# Neural-network predictions

When a neutral Ti vacancy in La3TiGe5 [P63/mcm] (Ti-rich) is calculated with ML-r2SCAN+rVV10, the E_f is 2.4 eV.
When a neutral hydrogen monovacancy in C11H15FN2O5 [C2] (at the H-rich extreme) is calculated with ML-r2SCAN+rVV10, the E_f is 1.8 eV.
When a neutral Ti vacancy in TiSi2 [P6222] (Ti-rich) is calculated with ML-r2SCAN, the E_f is 4.0 eV.
When a neutral arsenic monovacancy in MgAs4Se7 [C2/m] (at the As-rich extreme) is calculated with ML-r2SCAN+rVV10, the E_f is 1.3 eV.
When a neutral palladium monovacancy in Ag15Pd2Ir15S32 [P2] (at the Pd-rich extreme) is calculated with ML-r2SCAN, the E_f is 1.3 eV.
When a neutral rubidium monovacancy in Rb4LaDy3Te8 [P2] (at the Rb-rich extreme) is calculated with ML-r2SCAN+rVV10, the E_f is 2.9 eV.
We ran ML-r2SCAN on a neutral Sn vacancy in Sn6SiO8 [C2] (Sn-rich) and found that its E_f is 2.5 eV.
We ran ML-r2SCAN on a neutral Fe vacancy in Fe4Sb5Te3 [P1] (Fe-rich) and found that its E_f is 0.4 eV.
We ran ML-r2SCAN on a neutral palladium monovacancy in HfV2Pd9 [P4/mmm] (at the Pd-rich extreme) and found that its E_f is 1.8 eV.
When a neutral silver monovacancy in CaSrAg [F-43m] (at the Ag-rich extreme) is calculated with ML-r2SCAN, the E_f is 0.7 eV.
We ran ML-r2SCAN on a neutral oxygen monovacancy in AcSbO3 [Pnma] (at the O-rich extreme) and found that its E_f is 4.2 eV.
When a neutral iridium monovacancy in IrSbS4 [I41md] (at the Ir-rich extreme) is calculated with ML-r2SCAN, the E_f is 3.1 eV.